RbTaGa<sub>5</sub>Ag<sub>3</sub>Se<sub>12</sub> (No. 40) by ML-r2SCAN+rVV10 → predicted direct band gap with SOC 1.65 eV
AlGeSe (No. 166) by ML-r2SCAN+rVV10 → predicted direct band gap with SOC 0.96 eV
IrTeBr<sub>2</sub> (No. 2) by ML-r2SCAN+rVV10 → predicted direct band gap with SOC 1.09 eV
Mg5Si2Bi2O14 (Cc) by ML-r²SCAN → predicted direct band gap with SOC 1.83 eV
La<sub>8</sub>Zr<sub>3</sub>P<sub>3</sub>S<sub>6</sub>N<sub>13</sub> (No. 1) by ML-r²SCAN → predicted direct band gap with SOC 2.07 eV
LiTlCaCl<sub>6</sub> (No. 163) by ML-r2SCAN+rVV10 → predicted direct band gap with SOC 2.79 eV
CsInTe<sub>2</sub> (No. 15) by ML-r2SCAN+rVV10 → predicted direct band gap with SOC 1.84 eV
Ba<sub>5</sub>Te<sub>4</sub>Se (No. 71) by ML-r2SCAN+rVV10 → predicted direct band gap with SOC 1.86 eV
strontium scandate (No. 15) by ML-r²SCAN → predicted direct band gap with SOC 4.36 eV
HgIn4As4Se (R3m) by ML-HSE → predicted direct band gap with SOC 0.14 eV
K<sub>2</sub>PrSbS<sub>4</sub> (No. 4) by ML-r2SCAN+rVV10 (remark: 4f levels left out) → predicted direct band gap with SOC 1.89 eV
K<sub>7</sub>Mg<sub>2</sub>Cd<sub>2</sub>Sb<sub>3</sub>P<sub>22</sub> (No. 14) by ML-HSE → predicted direct band gap with SOC 2.19 eV
La<sub>5</sub>AuSe<sub>8</sub> (No. 82) by ML-r2SCAN+rVV10 → predicted direct band gap with SOC 1.50 eV
Sr2GeS2O (P1) by ML-HSE → predicted direct band gap with SOC 2.52 eV
Rb<sub>6</sub>AcNdV<sub>4</sub>O<sub>16</sub> (No. 2) by ML-HSE (remark: 4f levels left out) → predicted direct band gap with SOC 5.15 eV
MgPtF<sub>6</sub> (No. 139) by ML-GW (G0W0 from r2SCAN) → predicted direct band gap with SOC 6.12 eV